Surrogate-model predictions

- c-BN, $\mathrm{Fe_{i}}$–$\mathrm{Zr_{B}}$ complex: ML-estimated HSE06 hybrid DFT E$_b$ for $\mathrm{Zr_{B}}^{+}$ + $\mathrm{Fe_{i}}^{+}$ -> ($\mathrm{Zr_{B}}$–$\mathrm{Fe_{i}}$)$^{2+}$ (energy cost of separating the pair) -0.36 eV
- bixbyite In$_2$O$_3$, $\mathrm{Te_{i}}$ diffusion, q = +6: estimated HSE06 hybrid DFT migration barrier 2.11 eV
- HfO2 (space group Pca21), Fe on Hf's site next to Sc on Hf's site: estimated HSE06 hybrid DFT (remark: shallow levels aren't counted) E$_{CBM}$ - E(-/0) 4.97 eV
- zinc-blende SiGe, $\mathrm{O_{i}}$–$\mathrm{O_{Si}}$ complex, long-range-ordered alloy: ML-estimated HSE06 hybrid DFT (remark: shallow levels aren't counted) E(2-/-) - E$_{VBM}$ 1.02 eV
- beta-SiC, $\mathrm{Cl_{C}}$–$\mathrm{B_{C}}$ complex: ML-HSE06 hybrid DFT (remark: shallow levels aren't counted) E(+/2+) - E$_{VBM}$ 1.78 eV
- orthorhombic Si$_2$N$_2$O, vacancy-assisted diffusion of substitutional Cl on N sites, q = +3: estimated r2SCAN meta-GGA migration barrier 4.37 eV
- cubic Sc$_2$O$_3$ (space group Ia$\bar{3}$), $\mathrm{S_{O}}$–$\mathrm{Mg_{Sc}}$ complex: estimated HSE06 hybrid DFT E$_b$ for $\mathrm{Mg_{Sc}}^{-}$ + $\mathrm{S_{O}}^{0}$ -> ($\mathrm{Mg_{Sc}}$–$\mathrm{S_{O}}$)$^{-}$ (energy cost of separating the pair) 0.51 eV
- monoclinic ZrO$_2$, $\mathrm{Ga_{Zr}}$–$\mathrm{Cd_{Zr}}$ complex: estimated HSE06 hybrid DFT E$_b$ for neutral defects (energy cost of separating the pair) 1.05 eV
- monoclinic ZrHfO$_4$ (space group Pc), $\mathrm{Ti_{Hf}}$–$\mathrm{Ba_{Hf}}$ complex, long-range-ordered alloy: ML-estimated HSE06 hybrid DFT (remark: shallow levels aren't counted) E(4-/3-) - E$_{VBM}$ 5.45 eV
- beta-Si$_3$N$_4$, $\mathrm{V_{N}}$–$\mathrm{Hf_{Si}}$ complex: estimated HSE06 hybrid DFT E$_b$ for Fermi level at the valence band maximum (energy cost of separating the pair) 1.05 eV
- zircon-type ZrSiO$_4$, $\mathrm{Y_{Zr}}$–$\mathrm{Al_{Si}}$ complex: surrogate HSE06 hybrid DFT E$_b$ for Fermi level at the valence band maximum (energy cost of separating the pair) 0.34 eV
- GaN, $\mathrm{Cr_{i}}$–$\mathrm{Te_{N}}$ complex: estimated HSE06 hybrid DFT (remark: shallow levels aren't counted) E$_{CBM}$ - E(2+/3+) 1.99 eV